Predictions of a model fitted to DFT (not simulated directly):

Calculations on the scandium phosphate (100)–ruthenium aluminide (110) interface with ML-r2SCAN+rVV10 with HSE06 band edges yield a ΦBn of 2.14 eV.

Calculations on Ni(001) on BeAl2O4(100) (olivine structure) with ML-r2SCAN+rVV10 with HSE06 band edges yield a ΦBn of 5.01 eV.

Calculations on the K-terminated potassium magnesium fluoride (001)–CuZn (110) interface with ML-r2SCAN+rVV10 with HSE06 band edges yield a ΦBn of 5.36 eV.

Calculations on Co(0001) on Bi2O3(−101) (bismite structure) with ML-r2SCAN+rVV10 with HSE06 band edges yield a ΦBn of 1.40 eV.

With ML-r2SCAN+rVV10 with HSE06 band edges, we obtain for the bismuth oxide (010)–molybdenum (110) interface a ΦBn of 0.97 eV.

With ML-r2SCAN+rVV10 with HSE06 band edges, we obtain for the Mg-terminated potassium magnesium fluoride (001)–gold (111) interface a ΦBn of 5.48 eV.

Calculations on the lithium oxide (111)–cobalt (0001) interface with ML-r2SCAN+rVV10 with HSE06 band edges yield a ΦBn of 5.21 eV.

Calculations on the lithium phosphate (010)–cobalt aluminide (110) interface with ML-r2SCAN+rVV10 with HSE06 band edges yield a ΦBn of 4.24 eV.

Calculations on the potassium chloride (001)–vanadium (110) interface with ML-r2SCAN+rVV10 with HSE06 band edges yield a ΦBn of 1.43 eV.

With ML-r2SCAN+rVV10 with HSE06 band edges, we obtain for the polar orthorhombic hafnia-structured hafnium oxide (100)–Pt3Sn (111) interface a ΦBn of 2.35 eV.

With ML-r2SCAN+rVV10 with HSE06 band edges, we obtain for the strontium orthotitanate (001)–gold (111) interface a ΦBn of 2.09 eV.

Calculations on the cadmium fluoride (111)–nickel (001) interface with ML-r2SCAN+rVV10 with HSE06 band edges yield a ΦBn of 0.48 eV.